These calculated values have been blurred a little, so none is exact

* monoclinic HfO2, complex of substitutional Ca on the Hf site and one Si atom in place of a host Hf atom at nearest-neighbour separation: approximate HSE06 (remark: the host may rearrange around Ca_Hf–Si_Hf(0); the host may rearrange around Ca_Hf(0)) defect-pair binding energy for Ca_Hf(0) + Si_Hf(0) → Ca_Hf–Si_Hf(0) 1.22 eV